To the reader: each result here is what a machine-learned model estimates the named functional would give, not a calculation or measurement. Some random noise has been added.

For the pairwise binding energy for a complex of Be on the Si sublattice and Cr occupying one Si site at nearest-neighbour separation in SiGe (remark: all defects neutral), the ML-predicted HSE06 value is 0.4 eV.
Checked the ML-predicted r2SCAN relaxed separation energy per unit area for Ir(111) bonded to RuO2(110) (rutile structure) with 0.58 ML of Ti in between (remark: not checked against measurements) and got 3.3 J/m².
Entry for Sb on a host lattice site at an interface site in the Cu3Se2/Si(110) stack (remark: an idealized interface): ML-predicted r2SCAN interface segregation energy (lowest-energy interface site minus semiconductor bulk site) = about -0.52 eV.
For the dopant segregation energy (best interface site relative to the semiconductor interior, negative if the interface is preferred) for the amorphous Ba0.8La0.2O1.1/Si(001) heterointerface hosting a single Ga atom replacing Si (remark: an idealized interface; a learned potential made the glass), the ML-predicted r2SCAN value is -0.3 eV.
The short answer is that the ML-predicted r2SCAN+rVV10 work of adhesion (energy per area to part the interface into relaxed surfaces, leaving the impurity where the energy is lower) for W(110) in contact with C-ended ζ-Fe2N-type W2C(110) across an interface containing 6.3 atoms of B per square nanometre (remark: this method has passed no lab check, and failed one on pairs that react) is 3.9 J/m2.
ML-predicted r2SCAN puts the best-site segregation energy for P substituting for Si at the interface between Ga and Si(110) (remark: an idealized interface) at about -0.84 eV.
For the Si_P substitutional defect in the first coordination shell of a single Cu atom replacing Ga in zinc-blende GaP, the ML-predicted HSE06 neutral complex binding energy is 0.3 eV.
According to ML-predicted r2SCAN, the interfacial work of separation (both surfaces relaxed, impurity retained by the one that binds it more strongly) for the Cr(110)-on-Zr-ended Zr2SnC(0001) (211 MAX structure) interface carrying 9.2e14 S atoms per square centimetre (remark: not checked against measurements) equals 2.6 J/m².
The value we adopt for the ML-predicted r2SCAN relaxed separation work of Ir(111) in contact with rutile-type OsO2(110) across an interface containing 6.6e14 B atoms per square centimetre (remark: not checked against measurements) is 2.8 J/m².
Evaluating the interfacial segregation energy (energy at the preferred interface site, taking the semiconductor interior as zero) for an extra Al atom between lattice sites at the interface that SiGe3(001) forms with amorphous ZrO1.71N0.19 (remark: an idealized interface; a learned potential made the glass) with ML-predicted r2SCAN gives about -4.89 eV.
Estimated stepwise interstitial binding energy for interstitial W held at the dopant-decorated vacancy N4V in silicon (remark: all defects neutral) (ML-predicted HSE06): -0.2 eV.
For the Sn(100)/ε-TaN-type TaN(10-11) boundary decorated with 6.3 S atoms per square nanometre (remark: this method has passed no lab check, and failed one on pairs that react), the separation energy per unit area (after relaxation, impurity kept on the side that minimizes the energy) expected from ML-predicted r2SCAN+rVV10 is about 0.74 J/m².
Here the neutral-pair binding energy for Sn on the Ge sublattice and a substitutional Hf atom on neighbouring sites in Ge is given by ML-predicted HSE06 as 0.6 eV.
ML-predicted HSE06 puts the binding energy (neutral pair relative to its separate neutral parts, positive if bound) for the Ru-on-Y substitution and Sn at a site normally held by Y on neighbouring sites in Y2O3 at 0.7 eV.
